Within ML-DD-r²SCANH with spin-orbit coupling, triclinic PbLuLaCaI₁₀ (P1) is found to have a predicted Eg of 4.27 eV. Mg3Cd3As2I2Br12 (P21) was studied in ML-HSE06 hybrid DFT, where its predicted Eg equals 2.80 eV. Within an ML model of an optimally tuned hybrid with spin-orbit coupling, orthorhombic MgSi₂Se₅ (C222₁) is found to have a predicted Eg of 3.67 eV. cubic BiLiFr₂Br₆ (Fm3̄m) was studied in ML-HSE06 hybrid DFT, where its predicted Eg equals 3.74 eV.